# Machine-learning estimates for possibly hypothetical materials (not calculations)

We ran ML-r²SCAN on monoclinic CaRh2S2Se2 (space group C2/m) and found that its F_vib including zero-point energy at 200 K is 18.4 meV/atom.
We ran ML-r2SCAN+rVV10 on K3CePu2S6 (space group C2/m) and found that its saturation magnetization is 0.378 T.